SrBr2 (Fm-3m), (110) surface by ML-DFT-r2SCAN → surface energy 0.2 J/m2
triclinic SrClF5 (P-1, #2), (001) facet by ML-DFT-r2SCAN → surface energy 0.1 J/m2